* amorphous YO0.33N0.78 on GaN: ML-r2SCAN with hybrid band edges (remark: a learned potential made the glass; this method failed a lab check) electron barrier 0.20 eV
* In0.0625Al0.9375As0.5P0.5/Hg0.1875Mg0.8125S on GaP(001): ML-HSE06 with spin–orbit coupling (remark: this method failed a lab check) electron barrier from the first layer into the second -0.06 eV
* orthorhombic aluminum orthotantalate (110) [Cmcm, #63], from the bulk band edges: ML-DFT-r2SCAN ionization energy 8.20 eV
* AgCoSi4O10 [Ccce]: ML-DFT-HSE06 predicted band gap 3.69 eV
* monoclinic Bi(SO3)F [P21/m, #11]: ML-DFT-r2SCAN hole mass 2.16 m_e
* orthorhombic ordered Ba2.625Ca0.375Zn4 [Pmc21, #26]: ML-DFT-r2SCAN predicted band gap 0.00 eV
* tetragonal MnZn [P4/mmm, #123], Zn–Mn antisite pair, charge: 0: ML-DFT-r2SCAN energy to exchange two nearby atoms 0.39 eV
* Cd solute in Pd at 550 K: ML-DFT-r2SCAN free energy of segregation to grain boundaries -0.15 eV
* Sc5Sn3 on AlN(10-10): ML-r2SCAN with HSE06 band edges (remark: this method failed a lab check) electron barrier 2.30 eV
* orthorhombic Mg2Sn3 (001) [Imma, #74]: ML-DFT-r2SCAN work function 4.08 eV
* tetragonal NiZrSnO6 [P42nm, #102]: ML-r2SCAN+U (remark: without LO-TO splitting) highest zone-center phonon 765 cm⁻¹
* Au3Sn on amorphous Al2O3: ML-DFT-r2SCAN (remark: a learned potential made the glass; this method failed a lab check) effective work function 4.54 eV
* triclinic CaSc2MoO6 [P1, #1]: ML-r2SCAN+U predicted band gap 1.77 eV
* triclinic Ca7Be5B3C3N7 (100) [P-1, #2], from the bulk band edges: ML-DFT-r2SCAN ionization energy 2.83 eV
* Fe (110) on B2O3 (01−11) (trigonal boria type): ML-r2SCAN+rVV10 (remark: this method failed a lab check) work of separation 0.71 J/m²
* monoclinic YSc2Ga6SbTe12 (130) [C2/m, #12]: ML-r2SCAN+rVV10 surface energy 0.43 J/m²